formula  functional  remark  n-type Schottky barrier [eV]
trigonal SiTe2 (0001) contact to SnSe (100) (Pnma)  ML-r²SCAN+rVV10 with HSE06 band edges  this method failed a lab check  0.93
hexagonal TaB2 (0001) contact to orthorhombic Ag2BaSnSe4 (010)  ML-r²SCAN+rVV10 with HSE06 band edges  this method failed a lab check  0.82
cubic Pb (100) contact to rhombohedral GeSb2Te4 (0001)  ML-r²SCAN+rVV10 with HSE06 band edges  this method failed a lab check  -0.16
tetragonal Ti5Si4 (101) contact to monoclinic Ga2O3 (100)  ML-r²SCAN+rVV10 with HSE06 band edges  this method failed a lab check  0.11
monoclinic MoTe2 (001) contact to tetragonal ZnGeAs2 (110)  ML-r²SCAN+rVV10 with HSE06 band edges  this method failed a lab check  0.69
cubic Au (111) contact to orthorhombic BaTiO3 (100)  ML-r²SCAN+rVV10 with HSE06 band edges  this method failed a lab check  0.59
hexagonal SrAg5 (11-21) contact to hexagonal AlN (11-20)  ML-r²SCAN+rVV10 with HSE06 band edges  this method failed a lab check  2.70
cubic MgPd (100) contact to ThTe2 (001) (Pnma), fit 4  ML-r²SCAN+rVV10 with HSE06 band edges  this method failed a lab check  0.10
P63/mmc Co(0001) on P42/mnm MgF2(101), fit 2  ML-r²SCAN+rVV10 with HSE06 band edges  this method failed a lab check  3.45
monoclinic Ta2Se3 (10-1) contact to cubic TlCl (110), fit 2  ML-r²SCAN+rVV10 with HSE06 band edges  this method failed a lab check  0.54
Fd-3m PrPt2(111) on P-3m1 ZrS2(0001)  ML-r²SCAN+rVV10 with HSE06 band edges  this method failed a lab check; 4f levels left out  0.21
trigonal SiTe2 (10-10) contact to trigonal ZrSe2 (0001)  ML-r²SCAN+rVV10 with HSE06 band edges  this method failed a lab check  0.22
hexagonal MoP (10-10) contact to hexagonal K3As (0001), fit 2  ML-r²SCAN+rVV10 with HSE06 band edges  this method failed a lab check  0.34
cubic Al (111) contact to tetragonal Ba2ZrS4 (001)  ML-r²SCAN+rVV10 with HSE06 band edges  this method failed a lab check  -0.67
trigonal Ta2C (01-11) contact to cubic MnSe (100)  ML-r²SCAN+rVV10 with HSE06 band edges  this method failed a lab check  1.06
I4/mcm Mo2B(211) on C2/m Zn2V2O7(111)  ML-r²SCAN+rVV10 with HSE06 band edges  this method failed a lab check  0.42
Cmcm HfSi2(010) on Pnma LaAsTe(100)  ML-r²SCAN+rVV10 with HSE06 band edges  this method failed a lab check  0.16
cubic Cu (110) contact to cubic LiI (100)  ML-r²SCAN+rVV10 with HSE06 band edges  this method failed a lab check  2.40
tetragonal Sn (100) contact to orthorhombic Bi2SiO5 (100)  ML-r²SCAN+rVV10 with HSE06 band edges  this method failed a lab check  0.81
trigonal Ag2F (01-11) contact to tetragonal YVO4 (100)  ML-r²SCAN+rVV10 with HSE06 band edges  this method failed a lab check  0.82
tetragonal WSi2 (110) contact to cubic HgF2 (110)  ML-r²SCAN+rVV10 with HSE06 band edges  this method failed a lab check  -0.16
cubic CoSi2 (110) contact to orthorhombic Au2O3 (010), fit 2  ML-r²SCAN+rVV10 with HSE06 band edges  this method failed a lab check  1.22
tetragonal MnIr (112) contact to InSe (0001) (P-6m2)  ML-r²SCAN+rVV10 with HSE06 band edges  this method failed a lab check  0.19
monoclinic Ir4Si5 (100) contact to rhombohedral AgInO2 (01-12)  ML-r²SCAN+rVV10 with HSE06 band edges  this method failed a lab check  -0.08
cubic ScPt (110) contact to cubic CdF2 (111), fit 3  ML-r²SCAN+rVV10 with HSE06 band edges  this method failed a lab check  0.13
tetragonal In (101) contact to rhombohedral InSe (0001)  ML-r²SCAN+rVV10 with HSE06 band edges  this method failed a lab check  -0.29
cubic VIr3 (110) contact to cubic Gd2O3 (110)  ML-r²SCAN+rVV10 with HSE06 band edges  this method failed a lab check; 4f levels left out  1.56
P-3m1 Ag2F(10-10) on I41/amd LuVO4(100)  ML-r²SCAN+rVV10 with HSE06 band edges  this method failed a lab check  1.16
cubic Al (100) contact to orthorhombic Ca3GeO (110)  ML-r²SCAN+rVV10 with HSE06 band edges  this method failed a lab check  0.65
P63/mmc V2AlC(0001) on Cmc21 Si2N2O(110)  ML-r²SCAN+rVV10 with HSE06 band edges  this method failed a lab check  3.18
cubic Ni (111) contact to InSe (0001) (P-6m2)  ML-r²SCAN+rVV10 with HSE06 band edges  this method failed a lab check  0.01
R-3m Bi(0001) on Pnma Sb2Se3(100)  ML-r²SCAN+rVV10 with HSE06 band edges  this method failed a lab check  0.15